All results below come from a machine-learned surrogate that estimates what the named method would give; none is a calculation or measurement. Some random noise has been added.

The E_b for neutral defects (energy released on pairing) obtained with estimated HSE06 for Si incorporated on the Zr sublattice neighboring interstitial vanadium in monoclinic ZrO2 (No. 14) is about 2.2 eV.
For reference, the estimated HSE06 pairing energy for neutral defects (positive = bound) for a pair made of an aluminum dopant on a magnesium site and an antimony dopant on an oxygen site in magnesium oxide MgO is 4.8 eV.
Q: What is the estimated r2SCAN+rVV10 relaxed film-substrate work of separation for the interface between Pd(111) and La2O3(0001) (A-type sesquioxide structure) containing S impurities at 1.1e15 cm⁻² (remark: this method failed a lab check: a work of adhesion's change between two substrates)? A: about 0.78 J/m2.
In this work, the work of separation (relaxed separated slabs minus the joined interface, per unit area, with the impurity on its preferred side) for W(110) on Co-terminated CoSi(111) (FeSi structure) with 1.4e15 Cl atoms per square centimetre where the two meet (remark: not checked against measurements) at the estimated r2SCAN level is about 0.98 J/m2.
Our estimated HSE06 estimate of the total neutral-cluster binding energy for the As3SbV complex in diamond-cubic Ge is 6.4 eV.
Within estimated r2SCAN, the work of separation (relaxed separated slabs minus the joined interface, per unit area, with the impurity on its preferred side) for K(110) on TiN(110) (rock salt structure) with C at a coverage of 1/2 ML between them (remark: not checked against measurements) comes to 0.8 J/m2.
Turning to the Pt_Ge-Cu_i complex in germanium, the estimated HSE06 binding energy of the complex (neutral pair from neutral constituents, isolated defects minus complex) amounts to 1.71 eV.
